These calculated values have been blurred a little, so none is exact

* InGaZnO$_4$ (space group P2/m), W–vacancy complex (WIn–VIn), ordered alloy structure: approximate HSE06 (remark: W_In(+3) may not be converged) binding energy E$_b$ ($\mathrm{W_{In}}^{•••}$ + $\mathrm{V_{In}}$′ -> ($\mathrm{W_{In}}$-$\mathrm{V_{In}}$)$^{••}$, positive = bound) 2.16 eV
* 2H-MoS$_2$, Cl–Ti complex (ClS–TiMo): approximate HSE06 binding energy E$_b$ (neutral pair from neutral constituents, positive = bound) 1.33 eV